Machine-learning estimates, not calculations

trigonal Ni₂In₃(101̄0) on trigonal Mg₃Sb₂(101̄1) by estimated r²SCAN+rVV10 (remark: this method failed a lab check: work of separation) → ideal work of separation (W_sep) 1.3 J/m²
hexagonal Nb₂AlC(0001) on cubic YH₂(111) by estimated r²SCAN+rVV10 → ideal work of separation (W_sep) 2.4 J/m²
cubic YIr₂(110) on cubic Cs₂TeCl₆(110) by estimated r²SCAN+rVV10 (remark: this method failed a lab check: work of separation) → ideal work of separation (W_sep) 1.4 J/m²
Pm-3m NbRh3(100) on P6/mmm ZrB2(11-20) by estimated r²SCAN+rVV10 → ideal work of separation (W_sep) 4.8 J/m²
cubic Fe₃O₄(100) on rhombohedral PdCoO₂(011̄2) by estimated r²SCAN+rVV10 → ideal work of separation (W_sep) 2.2 J/m²
tetragonal RuO₂(100) on orthorhombic Rb₂PtS₂(011) by estimated r²SCAN+rVV10 (remark: this method failed a lab check: work of separation) → ideal work of separation (W_sep) 0.7 J/m²
cubic ScPd₃(111) on cubic PaIr₃(111) by estimated r²SCAN+rVV10 → ideal work of separation (W_sep) 4.5 J/m²
cubic LiZnN(110) on cubic ZnRh₂O₄(110) by estimated r²SCAN+rVV10 → ideal work of separation (W_sep) 2.2 J/m²
cubic Cu(100) on rhombohedral PtCoO₂(112̄0) by estimated r²SCAN+rVV10 → ideal work of separation (W_sep) 2.3 J/m²
rhombohedral Ga₂O₃(0001) on trigonal MgBe₂N₂(0001) by estimated r²SCAN+rVV10 → ideal work of separation (W_sep) 2.6 J/m²
rhombohedral Mo₃Te₄(101̄1) on hexagonal NbAu₂(101̄0) by estimated r²SCAN+rVV10 → ideal work of separation (W_sep) 2.2 J/m²
orthorhombic Nb₃B₄(001) on tetragonal FeF₂(001) by estimated r²SCAN+rVV10 (remark: this method failed a lab check: work of separation) → ideal work of separation (W_sep) 2.5 J/m²